Approximate values from a learned model:

According to ML-r²SCAN+rVV10, Ba8Sb4OF2 [I4/mmm] has a conduction-band effective mass of 0.33 m₀. At the ML-r²SCAN+rVV10 level, CaZn(CO3)2 [R-3] shows a conduction-band effective mass of 1.01 m₀. According to ML-r²SCAN+rVV10, Mg2SnO4 [Cmc21] has a conduction-band effective mass of 0.34 m₀. At the ML-r²SCAN level, magnesium metavanadate [C2/m] shows a conduction-band effective mass of 4.1 m₀. At the ML-r²SCAN+rVV10 level, K2PuAsTe4 [P2/m] shows a conduction-band effective mass of 8.8 m₀. According to ML-r²SCAN, Lu4GaAgPdO10 [P21] has a conduction-band effective mass of 3.7 m₀. According to ML-r²SCAN, NaAcO2 [I41/amd] has a conduction-band effective mass of 0.38 m₀. At the ML-r²SCAN+rVV10 level, RbCd3AsCl10 [Pcca] shows a conduction-band effective mass of 1.36 m₀.